These calculated values have been blurred a little, so none is exact.

Here the energy barrier for three-dimensional migration for hydrogen hopping between interstitial positions in fluorite-type CaF<sub>2</sub> (Fm-3m, -1 charge state) is given by approximate DFT (r2SCAN) as 0.77 eV.
Density functional theory with approximate hybrid DFT (HSE06) puts the metastable E<sub>c</sub> − ε(2+/3+) for a complex of an oxygen-site vacancy and the hydrogen interstitial in sinoite (Si<sub>2</sub>N<sub>2</sub>O) (remark: v_O–H_i(+3) is lower with its parts further apart) at about 5.97 eV.
As for substitutional As on Ge or Si sites at the Si/Si<sub>0.75</sub>Ge<sub>0.25</sub>(001) heterointerface (1.66 x 10^14 cm^-2) (remark: the alloy is an ordered stand-in), the impurity energy at the interface relative to the Si interior with approximate hybrid DFT (HSE06) comes out at -0.03 eV.
Property: interfacial segregation energy relative to bulk Si<sub>0.5</sub>Ge<sub>0.5</sub>; system: the Si<sub>0.5</sub>Ge<sub>0.5</sub>/Si(111) heterojunction with F incorporated interstitially at the interface (1.95 x 10^14 cm^-2) (remark: the alloy is an ordered stand-in); approximate hybrid DFT (HSE06) value: about -0.01 eV.
Next is arsenic replacing silicon at site 1 (surrounded by 1 Ge and 3 Si) in atomic layer 2 of sample 1 of an amorphous Ti<sub>0.50</sub>(Si,Ge)0.50 contact on Si<sub>0.5</sub>Ge<sub>0.5</sub>, where approximate r2SCAN (VASP, relaxed) puts the ΔE<sub>seg</sub> (bulk reference) at about -0.5 eV.
For reference, the approximate PBE0 ε(-/0) − E<sub>v</sub> for a complex of a strontium dopant on a hafnium site and an oxygen-site vacancy in m-HfO<sub>2</sub> is 4.9 eV.
Modelling a complex of a hafnium dopant on a silicon site and a zirconium dopant on a silicon site in alpha-quartz SiO<sub>2</sub> with approximate hybrid DFT (HSE06), one finds that the pair binding energy (isolated defects minus complex) for neutral pair from neutral constituents is about -0.4 eV.
Here the upper-bound estimate of the three-dimensional migration energy barrier for Sc migration by the vacancy mechanism in Ga2O3 (C2/m, β-phase, on Ga's site, paired with a vacancy of Ga, charge -3) (remark: r2SCAN's barrier changed by -0.47 eV from the smaller supercell to the larger, so it may not be converged in the cell's size) is given by approximate DFT (r2SCAN) as about 3.21 eV.
The diffusion activation energy Q that approximate DFT (r2SCAN) assigns to vacancy-mediated cobalt diffusion on the niobium sublattice in bcc Nb (Im-3m) is 4.5 eV.
For reference, the approximate hybrid DFT (HSE06) pair binding energy (isolated defects minus complex) for neutral pair from neutral constituents for B on Ge's site next to a vacancy of Ge in diamond-cubic Ge (Fd-3m) is 0.53 eV.
For a system consisting of interstitial Ga in wurtzite GaN (P63mc), the approximate DFT (r2SCAN) ε(2+/3+) − E<sub>v</sub> is about 1.25 eV.
For a system consisting of a complex of a chlorine dopant on an oxygen site and a zinc-site vacancy in B4 ZnO, the approximate PBE0 ε(-/0) − E<sub>v</sub> is about 1.6 eV.
Density functional theory with approximate r2SCAN (VASP, relaxed, force limit: 0.01) puts the electron SBH shift for silicon contacted by amorphous Ti<sub>0.50</sub>Si<sub>0.50</sub> (sample 14) with Ga in place of Si at site 4 of plane 3 (4 neighboring Si atoms) at about 0.3 eV.
The approximate DFT (r2SCAN) prediction for the (0 0 1) in-plane migration barrier (upper bound) of iron hopping between interstitial positions in ordered crystalline InGaZnO<sub>4</sub> (P2/m, +2 charge state, unpaired electrons: 4) is about 0.95 eV.
We report the approximate r2SCAN+rVV10 energy per unit area to separate the interface into unrelaxed slabs for ML WSi<sub>2</sub>N<sub>4</sub> on an Ir(111) electrode as about 0.06 J/m².
Property: work per unit area to separate the interface without relaxation; system: the a-SiO<sub>2</sub>/SnZr interface (remark: a learned potential made the glass); approximate DFT (r2SCAN) value: about 0.34 J/m².
Result for the Si<sub>0.75</sub>Ge<sub>0.25</sub>/Si(001) heterojunction with N on an interfacial Ge or Si site (1.69 x 10^14 cm^-2) (remark: another sort of site lies lower; the alloy is an ordered stand-in; a nearly equal site gives another shift), approximate hybrid DFT (HSE06) level, change in the band offsets of Si<sub>0.75</sub>Ge<sub>0.25</sub> relative to Si: 0.0 eV.
For a complex of a strontium dopant on a hafnium site and the hydrogen interstitial in Hf1 O4 Zr1 (Pc, long-range-ordered alloy), the approximate hybrid DFT (HSE06) pair binding energy (isolated defects minus complex) for neutral pair from neutral constituents is 4.8 eV.
